{"compound": "Ba₂(O₂)F₂", "space_group": "C2/m, #12", "method": "ML-r2SCAN+rVV10 shifted to the HSE06 gap", "constringence": 60}
{"compound": "Zn₃Ti₂O₇", "space_group": "Cmc2₁, #36", "method": "ML-r2SCAN shifted to the HSE06 gap", "constringence": 21}